Machine-learning estimates, not calculations

Compound & Method & Remark & Interfacial work of separation [J/m2] \\
\hline
Ba$_{4}$Sb$_{2}$O(001) with a Ni$_{3}$C(11-23) overlayer & estimated r2SCAN+rVV10 & this method failed a lab check: work of separation & 1.54 \\
PtCoO$_{2}$(0001) with a LiZn(111) overlayer & estimated r2SCAN+rVV10 & - & 4.21 \\
ThSe$_{2}$(100) with a PbTe(110) overlayer & estimated r2SCAN+rVV10 & - & 0.4 \\
Ba(110)–Zr-terminated SrZrO$_{3}$(101) (orthorhombic perovskite type) interface & estimated r2SCAN+rVV10 & this method failed a lab check: a work of adhesion's change between two substrates & 1.3 \\
YPd$_{3}$(100) with a Zr$_{5}$Al$_{3}$C(10-10) overlayer & estimated r2SCAN+rVV10 & - & 4.29 \\
ferroelectric orthorhombic ZrO$_{2}$(100) with a Na$_{3}$OCl(100) overlayer & estimated r2SCAN+rVV10 & - & 1.51 \\
Fd-3m Bi2Ru2O7(111) on P63/mmc AuSn(0001) & estimated r2SCAN+rVV10 & - & 1.37 \\
V$_{2}$AlC(0001) with a Tm(0001) overlayer & estimated r2SCAN+rVV10 & - & 3.67 \\
Ag(001) on OsB2(210) (ruthenium diboride structure) & estimated r2SCAN+rVV10 & this method has passed no lab check, and failed one on pairs that react & 2.19 \\
Pr$_{2}$O$_{2}$S(0001) with an InSe(0001) (P-6m2) overlayer & estimated r2SCAN+rVV10 & - & 0.5 \\
ZrTe(10-10) with a PdHg(110) overlayer & estimated r2SCAN+rVV10 & - & 0.84 \\
Rh$_{2}$S$_{3}$(010) with a RbSmS$_{2}$(10-14) overlayer & estimated r2SCAN+rVV10 & - & 0.68 \\
AgSbF$_{6}$(100) with a CaSe(100) overlayer & estimated r2SCAN+rVV10 & - & 0.85 \\
Na$_{2}$S(110) with a CuS(0001) overlayer & estimated r2SCAN+rVV10 & this method failed a lab check: work of separation & 0.79 \\
Pnma NiSi(011) on P63/mmc Er(10-11) & estimated r2SCAN+rVV10 & - & 3.76 \\
YIr$_{2}$(100) with a TaN(10-11) (P-6m2) overlayer & estimated r2SCAN+rVV10 & - & 3.94 \\
tetragonal PbTiO$_{3}$(100) with a Lu(0001) overlayer & estimated r2SCAN+rVV10 & this method failed a lab check: work of separation & 2.97 \\
TiSe$_{2}$(0001) with a Bi$_{2}$Ru$_{2}$O$_{7}$(111) overlayer & estimated r2SCAN+rVV10 & - & 0.87 \\
Er(10-11) with a TaSi$_{2}$(0001) overlayer & estimated r2SCAN+rVV10 & - & 3.35 \\
BaTe$_{3}$(101) with a Re(0001) overlayer & estimated r2SCAN+rVV10 & this method failed a lab check: work of separation & 2.02 \\
Zn$_{2}$V$_{2}$O$_{7}$(021) with a Cu$_{2}$SiSe$_{3}$(010) overlayer & estimated r2SCAN+rVV10 & - & 1.02 \\
HfS$_{3}$(001) with a VH$_{2}$(110) overlayer & estimated r2SCAN+rVV10 & this method failed a lab check: work of separation & 1.21 \\
TmTl(100) with a β-W(100) overlayer & estimated r2SCAN+rVV10 & - & 3.83 \\
BaTiSi$_{3}$O$_{9}$(0001) with a Bi$_{2}$O$_{2}$Te(112) overlayer & estimated r2SCAN+rVV10 & - & 0.97 \\